Estimates for ideal, clean interfaces

the LiPd(10-11)/Co₂Si(101) interface was studied in surrogate r²SCAN+rVV10, where its work of separation equals 3.06 J/m². P6322 Ni3N(10-11) on Pnma IrSi(101) was studied in surrogate r²SCAN+rVV10, where its work of separation equals 4.29 J/m². I4/mcm Nb5Ge3(110) on P42/mnm RuO2(100) was studied in surrogate r²SCAN+rVV10, where its work of separation equals 5.1 J/m². the RuAl(110)/Ni₃Se₂(01-12) interface was studied in surrogate r²SCAN+rVV10, where its work of separation equals 2.46 J/m².